ML estimates (not first-principles results):

When the (11-23) face of trigonal Zr9O2N4 in P-3c1 is calculated with ML-DFT (r2SCAN), the vacuum work function is 3.37 eV.

When an Ag self-interstitial in orthorhombic BaAg2CrS4 in I222 is calculated with ML-r2SCAN+rVV10 with HSE06 band edges (remark: further charges may be stable), the (0/+) defect level above the top of the valence band is 0.55 eV.

We ran ML-DFT (r2SCAN) on the Yb3Si5/diamond(001) contact and found that its specific interfacial energy is 4.17 J/m^2.

We ran ML-DFT (r2SCAN) on the a-SiO2/a-HfO2 heterostructure with a ternary oxide interlayer of 75 cation% W and 25 cation% Ti (remark: a learned potential made the glass; this method failed a lab check; the HfO2 is largely crystalline) and found that its ΔVt is -0.191 V.

When orthorhombic Lu2Ir2As2O9 in Pbam is calculated with ML-DFT (r2SCAN) (remark: without LO-TO splitting), the highest-frequency Γ mode without LO–TO splitting is 827 cm⁻¹.

We ran ML-r2SCAN+rVV10 with HSE06 band edges on Pt on Te's site in AgCd2AlTe4 in I-42m (remark: further charges may be stable) and found that its (-/0) defect level above the top of the valence band is 0.78 eV.

We ran ML-r2SCAN with HSE06 band edges on Lu vacancy in Gd7LuMo12O48 in Cm (in the growth that favours it most) (remark: further charges may be stable) and found that its defect formation energy at mid-gap is 4.57 eV.

We ran ML-r2SCAN+rVV10 on amorphous Al84Si9Hf7 oxide (remark: a learned potential made the glass) and found that its density ρ is 3.68 g/cc.

When rhombohedral CrZr3Se8 in R-3m is calculated with ML-r2SCAN+rVV10, the predicted bandgap energy is 0.00 eV.

We ran ML-r2SCAN+U and HSE06 on orthorhombic Mn2TeO6 in Pbcm and found that its total (electronic + ionic) dielectric constant is 15.3.

When orthorhombic Sm2InTe in Cmcm is calculated with ML-hybrid DFT (HSE06), the heat of formation is -1.18 eV/atom.

We ran ML-DFT (r2SCAN) on rhombohedral Cs3BO3 in R-3c and found that its ε_inf is 2.90.

We ran ML-r2SCAN+rVV10 on glassy 49.2Al2O3–38.7ZrO2–12.1Y2O3 (mol%) (remark: a learned potential made the glass) and found that its Young's modulus E is 139 GPa.

When tetragonal GdB2C2 in P4/mbm is calculated with ML-r2SCAN, quasi-harmonic to first order, the direction-averaged linear expansion coefficient α_L(300 K) computed with the r2SCAN functional is 6.0 ×10⁻⁶ K⁻¹.

We ran an ML model of a learned potential on glassy Mn21As14Se65 and found that its density ρ is 4.31 g/cc.

We ran ML-r2SCAN+U on CuTlMo12O26 in P-1 and found that its predicted bandgap energy is 0.49 eV.

When monoclinic Ni2Sn2IrW6 in Pm is calculated with ML-DFT (r2SCAN), the predicted bandgap energy is 0.00 eV.

When interstitial O in Sr3LiMnAs2O10 in P-1 (in the growth that favours it most) is calculated with ML-r2SCAN with HSE06 band edges (remark: further charges may be stable), the defect formation energy at mid-gap is 2.30 eV.

When a Cl-on-Se substitution in rhombohedral Rh2Ge3Se3 in R-3 is calculated with ML-hybrid DFT (HSE06) (remark: further charges may be stable), the (0/+) defect level above the top of the valence band is 0.89 eV.

When triclinic ThScMnFe2Bi3O12 in P-1 is calculated with ML-r2SCANh, the total (electronic + ionic) dielectric constant is 39.0.

When amorphous As75In14Ba11 oxide is calculated with ML-r2SCAN+rVV10 (remark: a learned potential made the glass), the density ρ is 4.64 g/cc.

We ran ML-r2SCAN+rVV10 on amorphous Al80Ba11Si9 oxide (remark: a learned potential made the glass) and found that its Young's modulus E is 113 GPa.

When monoclinic LiBiSi2O6 in C2/c is calculated with ML-DFT (r2SCAN), the m_h* is 2.70 mₑ.

When cubic Ti3ThC4 in Pm-3m is calculated with ML-DFT (r2SCAN), the K_0 is 218 GPa.